Estimates, from a fitted model

Each compound, then its ML-estimated hardness [GPa]
NH6P0.95As0.05O4 = 0.65
Sm3AsO7 = 8.4
Mn1.8275Ru0.3225Ir5B2 = 7.2
Tl2S3 = 0.63
Ti0.7Zr0.3B2 = 25.4
Ti0.995Cr0.02S2 = 1.64
Ru3Si2 = 10.5
Y0.03Zr0.97O1.971 = 11.0
Fe3Ga5O12 = 11.7
In2Mg2Yb = 2.14
CaB2 = 15.1
pyrochlore Sm2Ge2O7 = 14.7
Ni3ScC = 7.0
NbTiLa = 2.15
AlSiW = 10.3
Ni0.8Sc0.2 = 4.69
ErNdYb5Ge4 = 3.49
Si3Sb4 = 3.77
Ti0.96V0.0525N0.1575Cr1.83 = 9.2
Na1.98Li0.02Ca1.45Ta3O10 (I4/mmm, tetragonal) = 7.4
Ga3P = 3.37
Hf0.6Zr0.4B2 = 19.4
Eu0.0466Ca0.8845Mg2.061Al0.008 = 2.02
Te2Sn0.18Si2.82 = 2.88